Rough figures, taken from calculations and perturbed at random.

For a system consisting of interstitial As diffusion in GeO₂ (germanium dioxide) (P4₂/mnm, rutile, q = +5), the approximate r2SCAN meta-GGA (0 0 1) in-plane migration barrier (upper bound) is about 1.96 eV.
For interstitial K diffusion in Al₂O₃ (alumina) (R-3c, corundum, q = +1), the upper bound for the barrier height of long-range 3-D migration expected from approximate r2SCAN meta-GGA is about 2.91 eV.
Checked the approximate r2SCAN meta-GGA upper bound for the barrier height of long-range 3-D migration for the Ti–vacancy pair moving on the Ta sublattice in TaN (tantalum nitride) (P-6m2, WC-type) and got 4.22 eV.
When N migration by the vacancy mechanism in La2O3 (P-3m1, hexagonal, on O's site, paired with a vacancy of O, charge +1) is treated with approximate r2SCAN meta-GGA, the upper bound for the barrier height of long-range 3-D migration is 0.4 eV.
With approximate r2SCAN meta-GGA, the upper bound for the barrier height of long-range 3-D migration for Ar migration by the interstitial mechanism in ZrO2 (P21/c, monoclinic, charge 0) is 2.40 eV.
Approximate r2SCAN meta-GGA (0 1 0) in-plane migration barrier (upper bound) for interstitial Au diffusion in HfO₂ (hafnium oxide) (Pca2₁, polar orthorhombic, q = -1) (remark: In r2SCAN a form with the displaced host atom further from the guest, or the host further rearranged, lies up to 0.1 eV below the lowest compact form): about 1.52 eV.
Q: What is the approximate r2SCAN meta-GGA upper bound for the barrier height of long-range 3-D migration for C migration by the interstitial mechanism in ZrO2 (P21/c, monoclinic, charge -2)? A: about 2.3 eV.
The upper bound for the barrier height of long-range 3-D migration for interstitial Be diffusion in HfSiO₄ (hafnium silicate) (I4₁/amd, zircon-type, q = +2), according to approximate r2SCAN meta-GGA, is 2.1 eV.
